Estimated by a model fitted to DFT

## 4H-SiC, nearest-neighbor Te(Si)–Bi(C) pair
ML-estimated HSE06 results
pairing energy (positive = bound) for Fermi energy at the valence band edge: -1.21 eV

## alpha-Al2O3 [R-3c], Y on Al's site next to Zr on Al's site
estimated HSE06 results
remark: shallow levels aren't counted
(2−/−) thermodynamic transition level above the valence band edge: 7.88 eV